Machine-learning estimates, not calculations

## Cu3Au (111) on Mg-terminated KMgF3 (001)
estimated r2SCAN+rVV10 results
remark: this method failed a lab check: a work of adhesion's change between two substrates
ideal work of separation: 0.51 J/m^2

## ZrO2 (100) (Pca2_1)/Bi4Ge3O12 (110) (I-43d) interface
estimated r2SCAN+rVV10 results
ideal work of separation: 1.31 J/m^2

## Ta3S2 (010) (Aem2)/Zr5Te4 (110) (I4/m) interface
estimated r2SCAN+rVV10 results
ideal work of separation: 0.8 J/m^2

## YAg (100) (Pm-3m)/PdGe (011) (Pnma) interface
estimated r2SCAN+rVV10 results
ideal work of separation: 3.1 J/m^2

## ZrB2 (10-11) (P6/mmm)/Ag3Sn (001) (Pmmn) interface
estimated r2SCAN+rVV10 results
ideal work of separation: 2.05 J/m^2

## LiPd (10-11) (P-6m2)/PbO (100) (Pbcm) interface
estimated r2SCAN+rVV10 results
remark: this method failed a lab check: work of separation
ideal work of separation: 0.9 J/m^2

## WTe2 (001) (Pmn2_1)/CdP2 (100) (Pna2_1) interface
estimated r2SCAN+rVV10 results
remark: this method failed a lab check: work of separation
ideal work of separation: 0.33 J/m^2

## IrGe4 (10-11) (P3_121)/BaPd (010) (Cmcm) interface
estimated r2SCAN+rVV10 results
ideal work of separation: 1.77 J/m^2

## Pm-3m TmTl(110) on I41/amd TiO2(101)
estimated r2SCAN+rVV10 results
remark: this method failed a lab check: work of separation
ideal work of separation: 2.09 J/m^2

## Ba3P2O8 (0001) (R-3m)/PbBr2 (001) (Pnma) interface
estimated r2SCAN+rVV10 results
ideal work of separation: 0.29 J/m^2

## Fm-3m Ni(110) on I4/mcm Zr2Ni(101)
estimated r2SCAN+rVV10 results
ideal work of separation: 4.55 J/m^2

## Cmcm SrSn(001) on P21/c Co2Al9(001)
estimated r2SCAN+rVV10 results
ideal work of separation: 1.57 J/m^2

## Zn2SnO4 (001) (Imma) [spinel (100)]/InAs (110) (F-43m) interface
estimated r2SCAN+rVV10 results
ideal work of separation: 1.03 J/m^2

## I4/mmm MoSi2(001) on Fm-3m Co(100)
estimated r2SCAN+rVV10 results
ideal work of separation: 4.07 J/m^2

## Cu (111) on RuB2 (110)
estimated r2SCAN+rVV10 results
remark: this method has passed no lab check, and failed one on pairs that react
ideal work of separation: 3.42 J/m^2

## La (001) on YB2 (10−11)
estimated r2SCAN+rVV10 results
remark: this method has passed no lab check, and failed one on pairs that react
ideal work of separation: 2.1 J/m^2